{"compound": "orthorhombic TaCs5O4F2", "space_group": "Amm2, #38", "method": "ML-r2SCAN+rVV10", "electron effective mass [m_0]": 0.52}
{"compound": "orthorhombic HfLiCsSe3", "space_group": "Cmcm, #63", "method": "ML-r2SCAN+rVV10", "electron effective mass [m_0]": 0.54}
{"compound": "triclinic LiGeS2", "space_group": "P-1, #2", "method": "ML-DFT (r2SCAN)", "electron effective mass [m_0]": 0.58}
{"compound": "triclinic Ca2KTeHO6", "space_group": "P1, #1", "method": "ML-DFT (r2SCAN)", "electron effective mass [m_0]": 0.59}
{"compound": "cubic K3HgTeAuS", "space_group": "F-43m, #216", "method": "ML-r2SCAN+rVV10", "electron effective mass [m_0]": 0.40}
{"compound": "monoclinic Sn2Mg2NaFr3", "space_group": "Pm, #6", "method": "ML-DFT (r2SCAN)", "electron effective mass [m_0]": 0.265}
{"compound": "monoclinic C24H16O4", "space_group": "C2, #5", "method": "ML-r2SCAN+rVV10", "electron effective mass [m_0]": 4.2}
{"compound": "monoclinic Np6GePb2Se5S10", "space_group": "C2/m, #12", "method": "ML-DFT (r2SCAN)", "electron effective mass [m_0]": 9.9}